Machine-learning estimates, not calculations

At the ML-estimated DFT-HSE06 level, Ca on Hf's site next to Re on Hf's site in monoclinic HfO2 (space group P21/c) shows a binding energy (positive if they attract) (Fermi level at the conduction band's bottom) of -0.88 eV.
According to surrogate DFT-HSE06, the Nb(Mo)-Cu(Mo) complex in 2H-molybdenum disulfide (space group P6₃/mmc) has a binding energy (positive if they attract) (between neutral defects) of 0.28 eV.
According to ML-DFT-HSE06, Ba on Al's site next to Mn on Al's site in wurtzite AlN (space group P63mc) has a binding energy (positive if they attract) (Ba_Al(+1) + Mn_Al(+1) → Ba_Al–Mn_Al(+2)) of 0.59 eV.
According to estimated DFT-HSE06, the Va(O)-Fe(Al) complex in alpha-alumina (remark: shallow levels aren't counted) has a transition level above valence band (0/-1) of 4.77 eV.
At the estimated DFT-HSE06 level, the Zn(Ga)-P(O) complex in beta-gallium oxide (remark: shallow levels aren't counted) shows a transition level above valence band (-1/-2) of 3.25 eV.
According to ML-DFT-HSE06, Cd on Zn's site next to S on O's site in InGaZnO4 (space group P2/m) (an ordered alloy) (remark: shallow levels aren't counted) has a transition level above valence band (+2/0) of 1.11 eV.
At the surrogate DFT-HSE06 level, N on O's site next to interstitial vanadium (V, which isn't a vacancy) in monoclinic ZrO2 (space group P21/c) (remark: shallow levels aren't counted) shows a transition level below conduction band (+4/+2) of 4.09 eV.
At the surrogate DFT-HSE06 level, Mg on Si's site next to a vacancy of Si in alpha-quartz SiO2 (space group P3221) shows a binding energy (positive if they attract) (Mg_Si(-2) + v_Si(-2) → Mg_Si–v_Si(-4)) of -1.12 eV.